crystal, symmetry, theory, ΔE_f [eV/atom]
KZn₁₁, No. 141, ML-r2SCAN, -0.08
Na₆Ti₂CuO₉, No. 12, ML-r2SCAN+U+rVV10, -2.13
Mg₃Pd₁₂Ru, No. 123, ML-r2SCAN, -0.31
Pr2Si2C9, P6/mmm, ML-r2SCAN+rVV10, -0.20